Machine-learning estimates for real and hypothetical materials (not first-principles results)

## Ca₂BiNbO₆ (Cmc2₁)
ML-r²SCAN results
K0: 64 GPa

## CaCo (Cmcm)
ML-r²SCAN+rVV10 results
K0: 42.4 GPa

## Ca₃Ga₂As₂Te₂ (R-3m)
ML-r²SCAN results
K0: 48.8 GPa

## Hf₅V₃Sn₃Te₁₄ (R-3m)
ML-r²SCAN+rVV10 results
K0: 44.2 GPa

## Mg₂Ru₂Au₆O₁₁ (P-6m2)
ML-r²SCAN results
K0: 151 GPa

## Ni₂W₆N₅ (P-6)
ML-r²SCAN+rVV10 results
K0: 346 GPa

## C₆H₅Cu₂N₅ (P2₁/c)
ML-r²SCAN+rVV10 results
K0: 29.2 GPa

## HfBi2Sb2SO7 (P-1)
ML-r²SCAN+rVV10 results
K0: 49.9 GPa